Machine-learning estimates, not calculations

| Compound | Method | Remark | Result |
|---|---|---|---|
| I4/mcm RbN3(100) on Pnnm FeP2(001) | estimated r2SCAN+rVV10 | - | work of separation (WoS) 0.76 J/m2 |
| film of CoAl(110) on ReB2(10−10) | estimated r2SCAN+rVV10 | this method has passed no lab check, and failed one on pairs that react | interfacial cleavage energy 4.48 J/m2 |
| Hf5Si3(10-10)/hexagonal MoS2(0001) stack | estimated r2SCAN+rVV10 | this method failed a lab check: work of separation | work of separation (WoS) 2.02 J/m2 |
| Rh(100)/Ni3Ge(111) stack | estimated r2SCAN+rVV10 | - | work of separation (WoS) 4.44 J/m2 |
| Pt2Si(101)/BeS(100) stack | estimated r2SCAN+rVV10 | this method failed a lab check: work of separation | work of separation (WoS) 1.29 J/m2 |
| Nb3Se4(10-10)/LaCd(110) stack | estimated r2SCAN+rVV10 | - | work of separation (WoS) 1.58 J/m2 |
| Cmcm Pd3Te2(021) on P63/mmc La(0001) | estimated r2SCAN+rVV10 | - | work of separation (WoS) 3.01 J/m2 |
| Pm-3m TiTc(100) on Fm-3m LaSe(100) | estimated r2SCAN+rVV10 | - | work of separation (WoS) 2.45 J/m2 |
| CuAu3(110)/NbFeSb(110) stack | estimated r2SCAN+rVV10 | this method failed a lab check: work of separation | work of separation (WoS) 2.84 J/m2 |
| film of Al(001) on LaOCl(001) | estimated r2SCAN+rVV10 | this method failed a lab check: a work of adhesion's change between two substrates | interfacial cleavage energy 0.29 J/m2 |
| Ag(111)/TaAs(103) stack | estimated r2SCAN+rVV10 | - | work of separation (WoS) 1.58 J/m2 |
| film of Sc(0001) on YPO4(100) | estimated r2SCAN+rVV10 | this method failed a lab check: a work of adhesion's change between two substrates | interfacial cleavage energy 1.46 J/m2 |
| TiB2(10-12)/Zn2SnO4(010) [spinel (110)] stack | estimated r2SCAN+rVV10 | this method failed a lab check: work of separation | work of separation (WoS) 3.94 J/m2 |
| MgCu2(111)/Au(111) stack | estimated r2SCAN+rVV10 | - | work of separation (WoS) 2.96 J/m2 |
| NiSi(001)/CaO(100) stack | estimated r2SCAN+rVV10 | this method failed a lab check: work of separation | work of separation (WoS) 1.47 J/m2 |
| Pd(100)/AlAs(100) stack | estimated r2SCAN+rVV10 | this method failed a lab check: work of separation | work of separation (WoS) 3.6 J/m2 |